tin (100) in contact with lithium chloride (001) / ML-r²SCAN+rVV10 with HSE06 band edges / Schottky barrier Φ<sub>n</sub> 4.02 eV
osmium (0001) in contact with aluminum nitride (10−10) / ML-r²SCAN+rVV10 with HSE06 band edges / Schottky barrier Φ<sub>n</sub> 3.28 eV
ruthenium (0001) in contact with lanthanum aluminate (11−20) / ML-r²SCAN+rVV10 with HSE06 band edges / Schottky barrier Φ<sub>n</sub> 1.77 eV
nickel (111) in contact with zinc fluoride (100) / ML-r²SCAN+rVV10 with HSE06 band edges / Schottky barrier Φ<sub>n</sub> 1.87 eV
In(101) on TiO2-ended SrTiO3(001) (cubic perovskite structure) / ML-r²SCAN+rVV10 with HSE06 band edges / Schottky barrier Φ<sub>n</sub> 0.10 eV
silver (001) in contact with calcium tungstate (001) / ML-r²SCAN+rVV10 with HSE06 band edges / Schottky barrier Φ<sub>n</sub> 0.98 eV
lead (111) in contact with Zr-terminated strontium zirconate (010) / ML-r²SCAN+rVV10 with HSE06 band edges / Schottky barrier Φ<sub>n</sub> 1.95 eV
TiAl(101) on NaTaO3(120) (orthorhombic perovskite structure) / ML-r²SCAN+rVV10 with HSE06 band edges / Schottky barrier Φ<sub>n</sub> -0.10 eV
tungsten (110) in contact with corundum-structured indium oxide (11−20) / ML-r²SCAN+rVV10 with HSE06 band edges / Schottky barrier Φ<sub>n</sub> -0.74 eV
scandium (0001) in contact with niobium pentoxide (110) / ML-r²SCAN+rVV10 with HSE06 band edges / Schottky barrier Φ<sub>n</sub> 0.31 eV
CuAu(101) on Mg2SiO4(100) (olivine structure) / ML-r²SCAN+rVV10 with HSE06 band edges / Schottky barrier Φ<sub>n</sub> 3.82 eV
platinum (001) in contact with potassium magnesium fluoride (110) / ML-r²SCAN+rVV10 with HSE06 band edges / Schottky barrier Φ<sub>n</sub> 4.38 eV